Estimates, from a fitted model

Table. ML-estimated Debye temperature Θ_D [kelvin].
ZnCu2As1.84Sb0.16 | 240
Yb-Sn-Mo compound YbSn6Mo6 | 340
gadolinium samarium nickel oxide Gd1.11Sm0.89NiO4 | 400
Os0.75C0.25Pd3 | 290
Er-Sc compound Er0.03Sc0.97 (P6/mmm, hexagonal) | 340
PtSb0.47Sn1.53 (Pnnm, orthorhombic) | 220
cadmium iron selenide Cd0.37Fe0.63Se | 200
Li-Pd-Pb compound Li2Pd3Pb (P4332, cubic) | 200